Machine-learned estimates follow: all values approximate what the named method would give, and none is a calculation or measurement. Some random noise has been added.

When the H interstitial where Cd (hcp) meets Ge(001) (remark: an idealized interface) is treated with estimated r2SCAN, the segregation energy per dopant atom is -0.4 eV.
Method: estimated HSE06; property: pair dissociation energy (energy needed to split the neutral pair into isolated neutral defects); structure: the nearest-neighbour pair of substitutional Li on the W site and the Cl_i defect in bulk 2H-WS2; value: 1.3 eV.
Based on estimated r2SCAN, the bulk-to-interface segregation energy for N at an interstitial site at the interface of Si(001) with an overlayer of ScRu (relaxed from COD 1523180) (remark: an idealized interface) is estimated at -1.7 eV.
In estimated HSE06, the pair binding strength (energy by which the neutral pair lies below its separate neutral constituents) associated with Hf substituting for Ge in the first coordination shell of an extra Au atom between lattice sites in germanium is 2.8 eV.
This section concerns a pair of adjacent defects in hexagonal La2O3 comprising one Bi atom in place of a host La atom and H on the O sublattice, whose complex binding energy (sum of the two neutral formation energies minus that of the neutral pair) in estimated HSE06 is about 3.1 eV.
In the estimated HSE06 description of an interstitial Cl atom immediately neighbouring the Al interstitial in rutile TiO2, the pair binding energy (neutral charge states, negative if unbound) is 2.98 eV.
The table lists the estimated r2SCAN relaxed film-substrate work of separation for Ba(110) on TiC(110) (rock salt structure) with S at a dose of 8.5e14 cm^-2 trapped beneath the film (remark: not checked against measurements) as 1.19 J/m².
Estimated r2SCAN+rVV10 predicts the relaxed work of separation for Ca(111)/Al-ended 211 MAX-type Ti2AlC(0001) with C at a coverage of 1.57 ML between film and substrate (remark: this method has passed no lab check, and failed one on pairs that react) to be about 1.1 J/m².
Next is an extra Mn atom between lattice sites at the buried interface of amorphous TiO2-covered Si(001) (remark: an idealized interface; a learned potential made the glass), where estimated r2SCAN puts the energy of segregation (dopant at the optimal interface site minus dopant in the semiconductor) at 0.1 eV.
If you need the defect-pair binding energy for the Ta-on-W substitution directly beside C substituting for S in monolayer WS2 (remark: all defects neutral), estimated HSE06 gives 0.5 eV.
If you need the incremental binding energy (separate cluster and interstitial minus the combined complex, all neutral) for a vacancy decorated with four Se on adjacent substitutional sites in Ge after capturing the F_i defect, estimated HSE06 gives 1.4 eV.
As for an interstitial Hf atom immediately neighbouring a single H atom replacing O in rutile GeO2, the neutral complex binding energy with estimated HSE06 comes out at 0.8 eV.
When one S atom in an interstitial position adjacent to one Sc atom in an interstitial position in silicon is treated with estimated HSE06, the pair binding energy (neutral charge states, negative if unbound) is 1.6 eV.
[estimated HSE06] The complex binding energy (sum of the two neutral formation energies minus that of the neutral pair) for Cr occupying one Ge site immediately neighbouring one Pt atom in an interstitial position in Ge is 1.3 eV.
With exchange and correlation described by estimated HSE06, the binding energy (separated minus paired, all defects neutral) for the nearest-neighbour pair of Zr on the Ge sublattice and an extra Mn atom between lattice sites in Ge (Fd-3m) is about 2.64 eV.
In the estimated HSE06 description of the 1NN complex of Te at a site normally held by Se with the Ca-on-Mo substitution in monolayer MoSe2, the neutral binding energy (referenced to the two isolated neutral defects, positive if pairing is favoured) is about 0.1 eV.
